Output of a DFT surrogate:

compound; symmetry; functional; result
SrMg4Sn3; P4/mmm; ML-r²SCAN; plasma energy 1.53 eV
La4Y2Al3Co; P3; ML-r²SCAN; plasma energy 1.81 eV
Zr5Cu5Ge5Sb3As2; Pm; ML-r²SCAN; plasma energy 2.90 eV
ScMgB; R-3m; ML-r²SCAN; plasma energy 4.26 eV
Ba15GaSi2Sb6; I4/mcm; ML-r²SCAN; plasma energy 0.86 eV
MnNiAg3F9; P-43m; ML-r2SCAN+U+rVV10; plasma energy 0.92 eV
HfMg5Fe9Ir12Os3; P4mm; ML-r²SCAN; plasma energy 2.93 eV
Ga13Co2Ni19Ag4; P-1; ML-r²SCAN; plasma energy 3.48 eV
Sc8Ga2Si; C2/m; ML-r²SCAN; plasma energy 1.50 eV
Ce2TaNbC4; R-3m; ML-r2SCAN, from the Fermi surface; average plasma frequency 3.01 eV
PtZn3; I4/mmm; ML-r²SCAN; plasma energy 6.90 eV
Mg2Pd2Ga3; C2/m; ML-r²SCAN; plasma energy 5.69 eV